# Properties predicted by machine learning for real and hypothetical materials

At the ML-HSE level, Cs2Ba6Np3Cd6Ag6S22 in P4/mmm shows a predicted band-gap energy of 1.43 eV.
At the ML-HSE level, Sr2Ti2Au6F19 in P4/mmm, tetragonal shows a predicted band-gap energy of 0.00 eV.
According to ML-HSE, C9H8ClFO2 in P-1, triclinic has a predicted band-gap energy of 4.29 eV.
According to ML-HSE, Ba5Ir5O14 in C2/m has a predicted band-gap energy of 0.39 eV.
According to ML-HSE, CsScSnTe3 in P21/m, monoclinic has a predicted band-gap energy of 1.22 eV.
According to ML-HSE, C14H14Cl4O in P-1 has a predicted band-gap energy of 4.38 eV.
At the ML-HSE level, Ba2La2Cu2Sn2O11 in C2/m, monoclinic shows a predicted band-gap energy of 3.10 eV.
At the ML-HSE level, LuCoO3 (lutetium cobaltite) in Ama2, orthorhombic shows a predicted band-gap energy of 3.16 eV.
At the ML-HSE level, C6H6RbClN4O4 in P-1, triclinic shows a predicted band-gap energy of 4.09 eV.
According to ML-HSE, CoRhMoO6 in P-31c, trigonal has a predicted band-gap energy of 0.28 eV.
According to ML-HSE, V8H12MnF10O2 in Cc, monoclinic has a predicted band-gap energy of 2.78 eV.
At the ML-G0W0 with spin-orbit coupling level, Zn3As2O6 in Pbam shows a predicted band-gap energy of 5.98 eV.